Estimates for ideal, clean interfaces

At the ML-r²SCAN+rVV10 level, TiRu(100) on an AgLaOS(001) substrate (remark: this method failed a lab check: work of separation) shows a work of separation of 2.73 J m-2.
According to ML-r²SCAN+rVV10, TaRu(110) on a MoSe2(0001) substrate (remark: this method failed a lab check: work of separation) has a work of separation of 1.28 J m-2.
According to ML-r²SCAN+rVV10, P63/mmc Ho(0001) on I4/mcm CoSn2(110) has a work of separation of 2.99 J m-2.
At the ML-r²SCAN+rVV10 level, I-4 Ni3P(100) on F-43m TiPtGe(110) (remark: this method failed a lab check: work of separation) shows a work of separation of 3.4 J m-2.
According to ML-r²SCAN+rVV10, Cu(111) on a FeNi(001) substrate has a work of separation of 3.39 J m-2.
According to ML-r²SCAN+rVV10, I4/mmm La2BiO2(103) on R-3m SmSI(0001) (remark: this method failed a lab check: work of separation) has a work of separation of 0.53 J m-2.
At the ML-r²SCAN+rVV10 level, CrB(111) on a TaP(001) substrate shows a work of separation of 5.22 J m-2.
According to ML-r²SCAN+rVV10, Pa-3 PtAs2(110) on Imma Zn2SnO4(010) [spinel (110)] has a work of separation of 2.04 J m-2.
According to ML-r²SCAN+rVV10, CoSi(110) on a Nb5Te4(110) substrate has a work of separation of 1.13 J m-2.
According to ML-r²SCAN+rVV10, TiGe2(111) on a Ba2TiO4(001) substrate (remark: this method failed a lab check: work of separation) has a work of separation of 0.84 J m-2.
According to ML-r²SCAN+rVV10, Fe2B(001) on a Li2CN2(100) substrate (remark: this method failed a lab check: work of separation) has a work of separation of 0.81 J m-2.
At the ML-r²SCAN+rVV10 level, Nb5Se4(100) on a La2O2S(0001) substrate (remark: this method failed a lab check: work of separation) shows a work of separation of 0.5 J m-2.
At the ML-r²SCAN+rVV10 level, Pm-3m NdHg(111) on Pbcn Mo2C(010) shows a work of separation of 3.28 J m-2.
At the ML-r²SCAN+rVV10 level, CuAu3(110) on a Pb(110) substrate shows a work of separation of 1.82 J m-2.
At the ML-r²SCAN+rVV10 level, Cmcm Hf3AlN(021) on P21 HfZrO4(001) [ferroelectric hafnia (100)] (remark: this method failed a lab check: work of separation) shows a work of separation of 2.36 J m-2.
According to ML-r²SCAN+rVV10, F-43m AgI(100) on Fm-3m PbS(100) has a work of separation of 0.38 J m-2.
At the ML-r²SCAN+rVV10 level, Ag3Sn(001) on a NiAs(10-10) substrate shows a work of separation of 1.56 J m-2.
At the ML-r²SCAN+rVV10 level, HfSi(001) on a Pd20Te7(11-20) substrate shows a work of separation of 3.26 J m-2.
According to ML-r²SCAN+rVV10, AgIn5Se8(001) on a MgMoN2(10-12) substrate has a work of separation of 0.52 J m-2.
According to ML-r²SCAN+rVV10, Re(0001) on MgB-ended MgB2(10−14) (aluminium diboride structure) (remark: this method has passed no lab check, and failed one on pairs that react) has a work of separation of 3.34 J m-2.
According to ML-r²SCAN+rVV10, TaN(10-10) [P-6m2] on a LaCuOS(001) substrate (remark: this method failed a lab check: work of separation) has a work of separation of 1.27 J m-2.
According to ML-r²SCAN+rVV10, NbGe2(0001) on a ZrS(001) substrate has a work of separation of 1.41 J m-2.
According to ML-r²SCAN+rVV10, LaPd3(110) on a Ru2B3(10-10) substrate has a work of separation of 3.64 J m-2.
At the ML-r²SCAN+rVV10 level, NiSi2(111) on a Nb5B6(010) substrate shows a work of separation of 4.14 J m-2.
According to ML-r²SCAN+rVV10, V5Si3(100) on an In(001) substrate has a work of separation of 2.94 J m-2.
At the ML-r²SCAN+rVV10 level, Pnma SrRuO3(100) on P213 CoSi(110) shows a work of separation of 2.24 J m-2.
According to ML-r²SCAN+rVV10, I4/mcm Hf2Ge(112) on Pm-3m Sc3InN(111) has a work of separation of 3.06 J m-2.
At the ML-r²SCAN+rVV10 level, BiInO3(010) on a BaZnF4(010) substrate shows a work of separation of 0.8 J m-2.
According to ML-r²SCAN+rVV10, ScPtSb(110) on a BaHCl(001) substrate has a work of separation of 0.58 J m-2.
At the ML-r²SCAN+rVV10 level, RuAs2(101) on a ScPtSb(100) substrate shows a work of separation of 2.22 J m-2.
At the ML-r²SCAN+rVV10 level, BaO(100) on a ZrOS(100) substrate shows a work of separation of 2.09 J m-2.
According to ML-r²SCAN+rVV10, NaScO2(10-14) on a RbCaF3(100) substrate has a work of separation of 1.19 J m-2.